Surrogate-model predictions

P-6m2 WC(11-20) on Fm-3m TaN(100) by ML-predicted r2SCAN+rVV10 => work of separation 3.73 J/m²
Ni2Si(100) (Pnma)/Cr2AlC(0001) (P63/mmc) interface by ML-predicted r2SCAN+rVV10 => work of separation 4.59 J/m²
F-43m InSb(110) on P-4m2 AlInP2(112) [zincblende (110)] by ML-predicted r2SCAN+rVV10 => work of separation 0.72 J/m²
ZrO2(001) (P42/nmc)/CaZn2As2(0001) (P-3m1) interface by ML-predicted r2SCAN+rVV10 => work of separation 0.85 J/m²
PdGe(101) (Pnma)/InBi(001) (P4/nmm) interface by ML-predicted r2SCAN+rVV10 => work of separation 1 J/m²
Sr(0001) (P63/mmc)/LaZn(110) (Pm-3m) interface by ML-predicted r2SCAN+rVV10 => work of separation 1.1 J/m²
Pt3Sn(111) on SnO2-ended BaSnO3(001) (cubic perovskite structure) by ML-predicted r2SCAN+rVV10 (remark: this method failed a lab check: a work of adhesion's change between two substrates) => work of separation 1.6 J/m²
Fm-3m PbTe(100) on Pnma GeS(100) by ML-predicted r2SCAN+rVV10 => work of separation 0.41 J/m²
YbHg(100) (Pm-3m)/BaSrTi2O6(110) (I4mm) [perovskite (100)] interface by ML-predicted r2SCAN+rVV10 (remark: this method failed a lab check: work of separation) => work of separation 2.68 J/m²
CoSi2(110) (Fm-3m)/AgGaTe2(101) (I-42d) interface by ML-predicted r2SCAN+rVV10 (remark: this method failed a lab check: work of separation) => work of separation 1.24 J/m²
R-3m Ti5Al2C3(0001) on F-43m CdS(111)A by ML-predicted r2SCAN+rVV10 (remark: this method failed a lab check: work of separation) => work of separation 3.5 J/m²
Ba2PdF6(100) (Cmce)/Sr3Ti2O7(001) (I4/mmm) interface by ML-predicted r2SCAN+rVV10 => work of separation 0.81 J/m²
Ru(10-10) (P63/mmc)/HfC(100) (Fm-3m) interface by ML-predicted r2SCAN+rVV10 => work of separation 3.59 J/m²
MoN(10-10) (P63mc)/BiOCl(001) (P4/nmm) interface by ML-predicted r2SCAN+rVV10 (remark: this method failed a lab check: work of separation) => work of separation 0.57 J/m²
NiGe(101) (Pnma)/Y2Si2O7(110) (C2/m) interface by ML-predicted r2SCAN+rVV10 (remark: this method failed a lab check: work of separation) => work of separation 1.11 J/m²
CoSi2(110) (Fm-3m)/CaPtO3(110) (Cmcm) interface by ML-predicted r2SCAN+rVV10 (remark: this method failed a lab check: work of separation) => work of separation 3.49 J/m²
AgMg(110) on RuSi(110) (caesium chloride structure) by ML-predicted r2SCAN+rVV10 (remark: this method has passed no lab check, and failed one on pairs that react) => work of separation 2.53 J/m²
ZrW2(110) (Fd-3m)/RhF3(01-12) (R-3c) interface by ML-predicted r2SCAN+rVV10 (remark: this method failed a lab check: work of separation) => work of separation 3.5 J/m²
Nb3Sn(100) (Pm-3n)/Sc2S3(001) (Fddd) interface by ML-predicted r2SCAN+rVV10 (remark: this method failed a lab check: work of separation) => work of separation 1.87 J/m²
Cmcm YSi(001) on P-4m2 AlInP2(112) [zincblende (110)] by ML-predicted r2SCAN+rVV10 (remark: this method failed a lab check: work of separation) => work of separation 1.25 J/m²
P6/mmm TaB2(10-11) on F-43m ErNiSb(110) by ML-predicted r2SCAN+rVV10 (remark: this method failed a lab check: work of separation) => work of separation 2.42 J/m²
Ag(100) (Fm-3m)/Cr3C2(100) (Pnma) interface by ML-predicted r2SCAN+rVV10 => work of separation 2.79 J/m²
GaAs(110) (F-43m)/AgAlO2(10-10) (P63/mmc) interface by ML-predicted r2SCAN+rVV10 => work of separation 0.72 J/m²
Ir(111) (Fm-3m)/ScSb(100) (Fm-3m) interface by ML-predicted r2SCAN+rVV10 => work of separation 2.98 J/m²